Estimated by a model fitted to DFT

Ce(111) on ZrO2(001) (baddeleyite structure) by surrogate r2SCAN+rVV10 (remark: this method failed a lab check: a work of adhesion's change between two substrates) -> work of separation 2.1 J/m²
Pm-3n V3Sb(110) on Cmcm YGe(010) by surrogate r2SCAN+rVV10 -> work of separation 3.35 J/m²
YPt₂(100)/BaAu₂P₄(001) by surrogate r2SCAN+rVV10 (remark: this method failed a lab check: work of separation) -> work of separation 2.59 J/m²
YZn(100)/niobium-germanium(100) by surrogate r2SCAN+rVV10 -> work of separation 3.54 J/m²
zirconium trialuminide (001)/nickel disilicide (111) by surrogate r2SCAN+rVV10 -> work of separation 2.45 J/m²
pentatantalum trisilicide (110)/Nb₃Si(110) by surrogate r2SCAN+rVV10 -> work of separation 5.06 J/m²
ruthenium diphosphide (010)/trigonal germanium dioxide (10-10) by surrogate r2SCAN+rVV10 -> work of separation 2.06 J/m²
Pm-3n V3Sn(100) on I4/mcm Nb5Si3(100) by surrogate r2SCAN+rVV10 -> work of separation 4.25 J/m²
cesium(110)/strontium(0001) by surrogate r2SCAN+rVV10 -> work of separation 0.36 J/m²
potassium(110)–dinickel silicide (210) interface by surrogate r2SCAN+rVV10 (remark: this method has passed no lab check, and failed one on pairs that react) -> work of separation 1.25 J/m²
ruthenium diboride (110)/ScPt(111) by surrogate r2SCAN+rVV10 -> work of separation 3.27 J/m²
CoPt(101)/Sc₃InN(100) by surrogate r2SCAN+rVV10 -> work of separation 3.57 J/m²
BiTi₈O₇(010)/rhodium trifluoride (10-14) by surrogate r2SCAN+rVV10 (remark: this method failed a lab check: work of separation) -> work of separation 3.25 J/m²
iridium(100)/LaRh(111) by surrogate r2SCAN+rVV10 -> work of separation 4.16 J/m²
digallium pentatelluride (100)/cesium oxide (0001) by surrogate r2SCAN+rVV10 -> work of separation 0.38 J/m²
cobalt(0001)–zinc blende-type silicon carbide (110) interface by surrogate r2SCAN+rVV10 (remark: this method failed its lab check) -> work of separation 3.52 J/m²